Pd6FeO8 (Fm-3m) / ML-r2SCAN meta-GGA / Poisson's ratio: 0.383
Na$_2$PuBiTe$_4$ (P2/m) / ML-r²SCAN+rVV10 / calculated density: 6.51 g/cm3
NaSrVO$_4$ (P2$_1$2$_1$2$_1$), at a temperature of 300 K / ML-r2SCAN meta-GGA / lattice thermal conductivity of a polycrystal with 100 nm grains: 1.34 W/(m·K)
K$_5$Ce$_2$As$_2$Ru$_2$S$_2$O (P4/nmm) / ML-r2SCAN meta-GGA / spin polarization of the current: -17 %